## KTl3U2S6 in C2/m, Br on S's site, in the growth that favours it most
ML-r2SCAN+rVV10 with HSE06 band edges results
remark: further charges may be stable
energy of defect formation with the Fermi level at the gap centre: 0.6 eV

## monoclinic Ac$_{2}$Si$_{2}$S$_{7}$ in P2$_{1}$/c, S vacancy defect, defect formation energy minimized over growth conditions
ML-r2SCAN with HSE06 band edges results
remark: further charges may be stable
energy of defect formation with the Fermi level at the gap centre: 1.3 eV

## monoclinic Sr$_{3}$Ga$_{2}$P$_{4}$ in C2/c, Pd replacing Sr, defect formation energy minimized over growth conditions
ML-r2SCAN with HSE06 band edges results
remark: further charges may be stable
energy of defect formation with the Fermi level at the gap centre: 1.7 eV

## monoclinic Mg$_{3}$ZnO$_{4}$ in C2/m, Li replacing Mg
an ML model of the study of a defect (r2SCAN, against HSE06's band edges, with one trapped carrier's self-interaction removed) results
remark: further charges may be stable
defect formation energy E$_{f}$ (E$_{F}$ at midgap, most favorable chemical potentials): -0.6 eV

## tetragonal Hg$_{3}$MgTe$_{4}$ in I$\bar{4}$2m, Mg antisite on the Hg site, defect formation energy minimized over growth conditions
ML-r2SCAN+rVV10 with HSE06 band edges results
remark: further charges may be stable
energy of defect formation with the Fermi level at the gap centre: 0.0 eV

## orthorhombic Ga$_{2}$TiN$_{3}$ in Imm2, Mg replacing Ga, defect formation energy minimized over growth conditions
ML-r2SCAN with HSE06 band edges results
remark: further charges may be stable
energy of defect formation with the Fermi level at the gap centre: 0.1 eV

## hexagonal La$_{3}$AgHfS$_{7}$ in P6$_{3}$, La antisite on the Ag site, defect formation energy minimized over growth conditions
ML-r2SCAN with HSE06 band edges results
remark: further charges may be stable
energy of defect formation with the Fermi level at the gap centre: 1.6 eV

## monoclinic HfS$_{3}$ in P2$_{1}$/m, N replacing S, defect formation energy minimized over growth conditions
ML-r2SCAN+rVV10 with HSE06 band edges results
remark: further charges may be stable
energy of defect formation with the Fermi level at the gap centre: 2.6 eV

## monoclinic Zn$_{2}$Ge$_{2}$AsP$_{3}$ in C2, Al replacing Ge, defect formation energy minimized over growth conditions
ML-r2SCAN with HSE06 band edges results
remark: further charges may be stable
energy of defect formation with the Fermi level at the gap centre: -0.2 eV

## cubic Co$_{4}$TeSe$_{3}$ in P$\bar{4}$3m, Fe replacing Co, defect formation energy minimized over growth conditions
ML-r2SCAN+rVV10 with HSE06 band edges results
remark: further charges may be stable
energy of defect formation with the Fermi level at the gap centre: 0.4 eV

## tetragonal LaMgAsO in P4/nmm, La vacancy defect, defect formation energy minimized over growth conditions
ML-r2SCAN with HSE06 band edges results
remark: further charges may be stable
energy of defect formation with the Fermi level at the gap centre: 3.5 eV

## orthorhombic MgCd$_{3}$Te$_{4}$ in Amm2, Au replacing Mg, defect formation energy minimized over growth conditions
ML-r2SCAN+rVV10 with HSE06 band edges results
remark: further charges may be stable
energy of defect formation with the Fermi level at the gap centre: 0.9 eV